Machine-learning estimates, not calculations

## 4H-SiC, O at an interstitial site adjacent to Lu substituting for Si
surrogate HSE06 hybrid DFT results
remark: shallow levels aren't counted
(−/3−) CTL above the VBM: 2.93 eV

## β-Ga2O3 [C2/m], Cd on Ga's site next to Si on Ga's site
ML-predicted HSE06 hybrid DFT results
remark: shallow levels aren't counted
(+/0) CTL above the VBM: 0.64 eV

## wurtzite GaN [P63mc], C on Ga's site next to Cu on Ga's site
ML-HSE06 hybrid DFT results
remark: shallow levels aren't counted
(+/0) CTL above the VBM: 0.68 eV

## monoclinic ZrO2, Zr self-interstitial adjacent to P substituting for Zr
ML-estimated HSE06 hybrid DFT results
remark: shallow levels aren't counted
(0/−) CTL above the VBM: 4.27 eV

## diamond-cubic Ge [Fd-3m], P on Ge's site next to interstitial Mn
ML-HSE06 hybrid DFT results
remark: shallow levels aren't counted
(2+/+) CTL above the VBM: 0.29 eV

## diamond cubic Si [Fd-3m], Pd on Si's site next to S on Si's site
ML-estimated HSE06 hybrid DFT results
remark: shallow levels aren't counted
(+/0) CTL above the VBM: 0.67 eV

## rutile (TiO2), Zn substituting for Ti adjacent to Al substituting for Ti
surrogate HSE06 hybrid DFT results
remark: shallow levels aren't counted
(+/0) CTL above the VBM: 0.37 eV

## rhombohedral LaAlO3 [R-3c], Mg on La's site next to interstitial F
ML-predicted HSE06 hybrid DFT results
remark: shallow levels aren't counted
(+/0) CTL above the VBM: 0.45 eV

## alpha-quartz SiO2, H at an interstitial site adjacent to an O vacancy
ML-estimated HSE06 hybrid DFT results
remark: shallow levels aren't counted
(+/0) CTL above the VBM: 5.48 eV

## 2H-MoS2 [P63/mmc], Re on Mo's site next to Si on S's site
surrogate HSE06 hybrid DFT results
remark: shallow levels aren't counted
(+/0) CTL above the VBM: 0.23 eV

## α-Al2O3 [R-3c], Cd on Al's site next to N on O's site
ML-predicted HSE06 hybrid DFT results
remark: shallow levels aren't counted
(3+/2+) CTL above the VBM: 0.78 eV

## beta-Si3N4 [P63/m], Be on Si's site next to a vacancy of N
ML-estimated HSE06 hybrid DFT results
remark: shallow levels aren't counted
(+/−) CTL above the VBM: 1.34 eV

## ZrSiO4 [I4_1/amd], P substituting for Si adjacent to K substituting for Zr
ML-predicted HSE06 hybrid DFT results
remark: shallow levels aren't counted
(+/0) CTL above the VBM: 0.57 eV

## α-quartz GeO2, Ca substituting for Ge adjacent to C substituting for O
surrogate HSE06 hybrid DFT results
remark: shallow levels aren't counted
(−/2−) CTL above the VBM: 4.82 eV

## monoclinic HfO2 [P2_1/c], Li at an interstitial site adjacent to an O vacancy
ML-estimated HSE06 hybrid DFT results
remark: shallow levels aren't counted
(+/0) CTL above the VBM: 4.76 eV

## HfZrO4 [Pc], Cd substituting for Hf adjacent to Al substituting for Hf, compositionally ordered alloy
ML-predicted HSE06 hybrid DFT results
remark: shallow levels aren't counted
(3−/5−) CTL above the VBM: 5.56 eV

## cubic Y2O3, vanadium at an interstitial site adjacent to Nb substituting for Y
ML-HSE06 hybrid DFT results
remark: shallow levels aren't counted
(2+/+) CTL above the VBM: 3.67 eV

## wurtzite BeO [P63mc], Cl on O's site next to interstitial O
surrogate HSE06 hybrid DFT results
remark: shallow levels aren't counted
(2+/+) CTL above the VBM: 0.48 eV

## wurtzite AlN, Co at an interstitial site adjacent to a N vacancy
estimated HSE06 hybrid DFT results
remark: shallow levels aren't counted
(2+/+) CTL above the VBM: 2.81 eV

## rutile SnO2 [P4_2/mnm], P substituting for Sn adjacent to C substituting for O
ML-predicted HSE06 hybrid DFT results
remark: shallow levels aren't counted
(3+/0) CTL above the VBM: 2.45 eV

## BN [F-43m], Ge on B's site next to Mg on B's site
ML-estimated HSE06 hybrid DFT results
remark: shallow levels aren't counted
(+/0) CTL above the VBM: 0.28 eV

## cubic In2O3, In self-interstitial adjacent to Nb substituting for In
ML-predicted HSE06 hybrid DFT results
remark: shallow levels aren't counted
(3+/2+) CTL above the VBM: 2.15 eV

## cubic GaAs, Cr at an interstitial site adjacent to Si substituting for As
ML-estimated HSE06 hybrid DFT results
remark: shallow levels aren't counted
(+/0) CTL above the VBM: 0.52 eV

## A-La2O3, O self-interstitial adjacent to Be substituting for La
ML-estimated HSE06 hybrid DFT results
remark: shallow levels aren't counted
(0/−) CTL above the VBM: 1.38 eV